Machine-learning estimates, not calculations

| Compound | Symmetry | System | Method | Migration barrier [eV] |
|---|---|---|---|---|
| O3 Y2 | Ia3̄ | Y-vacancy-assisted migration of Y-site Nb, bixbyite, q=-1 | ML-predicted HSE06 | 3 |
| Cu2O | Pn-3m | Ge migration by the interstitial mechanism, cuprite, charge +2 | estimated HSE06 | 0.66 |
| Ge | Fd3̄m | P hopping between interstitial positions, diamond-cubic, q=+1 | surrogate r²SCAN | 0.53 |
| C1 Si1 | P6₃mc | C-vacancy-assisted migration of C-site Sn, 4H, q=-1 | estimated HSE06 | 4.94 |
| Te1 Zn1 | F4̄3m | Te-vacancy-assisted migration of Te-site As, zinc-blende, q=-1 | ML-r²SCAN | 1.96 |
| O2 Zr1 | P2₁/c | Hf hopping between interstitial positions, monoclinic, q=+3 | ML-r²SCAN | 2.35 |
| Al1 N1 | P6₃mc | Al-vacancy-assisted migration of Al-site P, wurtzite, q=-1 | ML-r²SCAN | 3.43 |
| Hf1 O2 | Pca2₁ | O-vacancy-assisted migration of O-site Se, polar orthorhombic, q=0 | surrogate r²SCAN | 2.96 |
| Ga2 O3 | C2/m | vanadium hopping between interstitial positions, β-phase, q=+5 | estimated r²SCAN | 1.13 |
| Cd1 Te1 | F4̄3m | Sn hopping between interstitial positions, zinc-blende, q=+4 | ML-estimated HSE06 | 1.4 |
| In1 P1 | F4̄3m | Nb hopping between interstitial positions, zinc-blende, q=+1 | estimated r²SCAN | 1.19 |
| In2 O3 | Ia3̄ | Zn hopping between interstitial positions, bixbyite, q=0 | estimated r²SCAN | 0.79 |
| As1 Ga1 | F4̄3m | P hopping between interstitial positions, zinc-blende, q=0 | ML-predicted r²SCAN | 0.7 |